formula; functional; remark; n-type SBH [eV]
SiGe(001)/Ti3Ga interface; ML-r²SCAN with HSE06 band edges; this method failed a lab check; 0.50
InAlAs2(001)/NiSb2 interface; ML-r²SCAN with HSE06 band edges; this method failed a lab check; 0.71
NiAs on ZnSe(110); ML-r²SCAN with HSE06 band edges; this method failed a lab check; 1.12
6H-SiC(000-1)/Y2Au interface; ML-r²SCAN with HSE06 band edges; this method failed a lab check; 1.66
4H-SiC(0001)/Sc interface; ML-r²SCAN with HSE06 band edges; this method failed a lab check; 1.34
Si(001)/MgY interface; ML-r²SCAN with HSE06 band edges; this method failed a lab check; 0.09
ZrB2 on 4H-SiC(0001); ML-r²SCAN with HSE06 band edges; this method failed a lab check; 1.14
GaN(0001)/Pt3Ga interface; ML-r²SCAN with HSE06 band edges; this method failed a lab check; 1.57
InAs(001)/ZrNi interface; ML-r²SCAN with HSE06 band edges; this method failed a lab check; -0.45
AlGaN2(10-10)/ScH2 interface; ML-r²SCAN with HSE06 band edges; this method failed a lab check; 1.59
TiGe2 on c-BN(110); ML-r²SCAN with HSE06 band edges; this method failed a lab check; 2.93
Cd2SeTe(110)/ScNi2 interface; ML-r²SCAN with HSE06 band edges; this method failed a lab check; -0.34
InAs(001)/Ni4B3 interface; ML-r²SCAN with HSE06 band edges; this method failed a lab check; -0.36
ZnO(000-1)/Ru interface; ML-r²SCAN with HSE06 band edges; this method failed a lab check; 0.09
H-terminated diamond(110)/ReB2 interface; ML-r²SCAN with HSE06 band edges; this method failed a lab check; 4.88
AlSb(001)/MoNi4 interface; ML-r²SCAN with HSE06 band edges; this method failed a lab check; 1.04
GaN(10-10)/TaNi2 interface; ML-r²SCAN with HSE06 band edges; this method failed a lab check; 0.85
In2AsP(001)/ZrIr2 interface; ML-r²SCAN with HSE06 band edges; this method failed a lab check; -0.09
Ti2Pd3 on InAs(110); ML-r²SCAN with HSE06 band edges; this method failed a lab check; -0.45
AlGaAs2(001)/TaPt3 interface; ML-r²SCAN with HSE06 band edges; this method failed a lab check; 0.92
Si(111)/Rh2Sn interface, with interfacial C; ML-r²SCAN with HSE06 band edges; this method failed a lab check; 0.70
AlSb(001)/TaB interface; ML-r²SCAN with HSE06 band edges; this method failed a lab check; 1.01
WSi2 on N-terminated diamond(001); ML-r²SCAN with HSE06 band edges; this method failed a lab check; 3.20
ErSi on N-terminated diamond(001); ML-r²SCAN with HSE06 band edges; "this method failed a lab check; 4f levels left out"; 3.42